Estimates from a network trained on simulations for known or invented materials (not first-principles results)

With ML-r²SCAN, we obtain for Cu2SiS3 in Imm2 an effective mass (holes) of 0.68 m_0. Calculations on VZn4CdS7 in C2/c with ML-r2SCAN+rVV10 yield an effective mass (holes) of 2.71 m_0. With ML-r²SCAN, we obtain for triclinic LuCaBa<sub>2</sub>B<sub>3</sub>O<sub>9</sub> in P-1 an effective mass (holes) of 5.9 m_0. Calculations on tetragonal Mg<sub>2</sub>AgKP<sub>2</sub> in P4mm with ML-r²SCAN yield an effective mass (holes) of 0.63 m_0. With ML-r2SCAN+U, we obtain for rhombohedral TiLu<sub>3</sub>O<sub>6</sub> in R-3 an effective mass (holes) of 13.9 m_0. With ML-r2SCAN+rVV10, we obtain for triclinic C<sub>10</sub>H<sub>13</sub>NOSi in P-1 an effective mass (holes) of 7.8 m_0. Calculations on orthorhombic MnTl<sub>2</sub>Br<sub>4</sub> in Fdd2 with ML-r2SCAN+U+rVV10 yield an effective mass (holes) of 2.18 m_0. With ML-r²SCAN, we obtain for rhombohedral ScSbS<sub>3</sub> in R3m an effective mass (holes) of 0.77 m_0. Calculations on monoclinic ordered Ga<sub>0.5</sub>In<sub>0.5</sub>Te<sub>0.75</sub>S<sub>0.25</sub> in C2 with ML-r2SCAN+rVV10 yield an effective mass (holes) of 0.44 m_0. Calculations on FrCuH in Cmcm with ML-r2SCAN+rVV10 yield an effective mass (holes) of 0.87 m_0. With ML-r2SCAN+U, we obtain for RbLa8InNi3O18 in C2/m an effective mass (holes) of 1.81 m_0. Calculations on InSi3N5 in P21 with ML-r²SCAN yield an effective mass (holes) of 2.59 m_0.